Values estimated by a neural network for possibly hypothetical materials.

Calculations on ZrAuSb in F-43m, #216 with ML-r²SCAN yield a V/N of 23.5 Å^3/atom.

Calculations on Li2Ir3PdGa4 in P-4m2 with ML-r²SCAN yield an absorption cross section per unit volume of a small sphere in water from 400 to 700 nm of 17.8 μm²/μm³.

With ML-r2SCAN+U, we obtain for Y2FeSbO7 in Imma, #74 (temperature: 300 K) a percent 4-phonon contribution to τ⁻¹ of heat-carrying phonons of 20.5.

Calculations on MgInBO4 in Pnma, #62 with ML-HSE06 yield an estimated minimum vertical gap between the valence and conduction bands of 4.97 eV.